* V5Zn3 (P63/mcm), (10-12) facet: ML-r²SCAN WF 4.21 eV
* La4Ir2Te (R-3m), (01-18) facet: ML-r²SCAN WF 2.80 eV
* ordered ZrAl1.5Ga0.5 (I-43m), (110) facet: ML-r²SCAN WF 4.14 eV
* ordered Zr1.5Ti0.5Rh (P4/mmm), (114) facet: ML-r²SCAN WF 3.75 eV